ML estimates for real and hypothetical materials:

Calculations on LaZn2PN4 (I-42m) with ML-r2SCAN (remark: without LO-TO splitting) yield a top zone-centre optical mode of 873 cm^-1.

Calculations on SrRaNI (R3̄m) with ML-r2SCAN (remark: without LO-TO splitting) yield a top zone-centre optical mode of 362 cm^-1.